Properties predicted by machine learning for possibly hypothetical materials:

According to ML-r²SCAN+rVV10, Nb3IrSi2Se4S2 [No. 156] has an estimated band gap volume deformation potential of 1.42 eV. At the ML-r2SCAN level, SrGaS2 [P-4m2] shows an estimated band gap volume deformation potential of 1.43 eV. At the ML-r²SCAN+rVV10 level, BaLaLiTe3 [No. 62] shows an estimated band gap volume deformation potential of 2.16 eV. At the ML-r2SCAN level, Ca7MgZr13TiPb2O38 [No. 121] shows an estimated band gap volume deformation potential of 3.68 eV. At the ML-r²SCAN+rVV10 level, SnH5C2PO3 [No. 9] shows an estimated band gap volume deformation potential of 1.29 eV. According to ML-r2SCAN, Cu2Ti3O8 [No. 160] has an estimated band gap volume deformation potential of 1.18 eV. According to ML-r2SCAN, YF3 [P63/mmc] has an estimated band gap volume deformation potential of -4.96 eV. According to ML-r²SCAN+rVV10, CrSF [No. 160] has an estimated band gap volume deformation potential of 0.57 eV. According to ML-r²SCAN+rVV10, Cr3Sb2Te2MoSe7S2 [P3m1] has an estimated band gap volume deformation potential of 0.93 eV. At the ML-r²SCAN+rVV10 level, Sr2MgTe3 [No. 164] shows an estimated band gap volume deformation potential of 2.49 eV. At the ML-r2SCAN level, Cu3S2O9 [No. 2] shows an estimated band gap volume deformation potential of 0.98 eV. At the ML-r²SCAN+rVV10 level, ScPS3 [Pnma] shows an estimated band gap volume deformation potential of 0.25 eV. According to ML-r2SCAN, AgV3O8 [No. 12] has an estimated band gap volume deformation potential of 3.33 eV. At the ML-r²SCAN+rVV10 level, Ge14H28MnBr6O4S2 [No. 2] shows an estimated band gap volume deformation potential of 1.70 eV. According to ML-r2SCAN, La3O3Se [No. 52] has an estimated band gap volume deformation potential of 0.06 eV. At the ML-r²SCAN+U level, Cr(SO4)F [No. 2] shows an estimated band gap volume deformation potential of -2.97 eV. According to ML-r2SCAN, AcF3 (actinium fluoride) [No. 221] has an estimated band gap volume deformation potential of -3.81 eV. At the ML-r²SCAN+rVV10 level, ZnAc2Te2Se2 [No. 1] shows an estimated band gap volume deformation potential of 2.95 eV. At the ML-r2SCAN level, Te2Sb2O7 [No. 227] shows an estimated band gap volume deformation potential of -0.28 eV. According to ML-r2SCAN, LiPtMnS4 [P-1] has an estimated band gap volume deformation potential of 1.47 eV. According to ML-r2SCAN, SrGa4Sb2O12 [I4/m] has an estimated band gap volume deformation potential of -7.51 eV. According to ML-r2SCAN, YHgCrS4 [Imma] has an estimated band gap volume deformation potential of 0.22 eV. According to ML-r²SCAN+rVV10, MgAs2S4 [No. 12] has an estimated band gap volume deformation potential of 1.50 eV. At the ML-r2SCAN level, Ca2BeZnGe4As8 [No. 15] shows an estimated band gap volume deformation potential of 0.44 eV. According to ML-r2SCAN, SrLaCuSeS2 [No. 63] has an estimated band gap volume deformation potential of -0.38 eV. According to ML-r2SCAN, Ba2B2O5 [P21/c] has an estimated band gap volume deformation potential of -4.80 eV. According to ML-r2SCAN, La2Hf3ZrO11 [No. 12] has an estimated band gap volume deformation potential of -0.36 eV. At the ML-r²SCAN+rVV10 level, AuBr [P4/nmm] shows an estimated band gap volume deformation potential of 3.65 eV. According to ML-r2SCAN, Na2HfF6 (sodium hexafluorohafnate) [No. 150] has an estimated band gap volume deformation potential of -2.06 eV. According to ML-r2SCAN, NaVO3 (sodium metavanadate) [No. 62] has an estimated band gap volume deformation potential of -0.26 eV. According to ML-r²SCAN+rVV10, InSb3S6 [No. 11] has an estimated band gap volume deformation potential of 0.61 eV. According to ML-r2SCAN, Y16Zr15TiO56 [R-3m] has an estimated band gap volume deformation potential of 0.07 eV.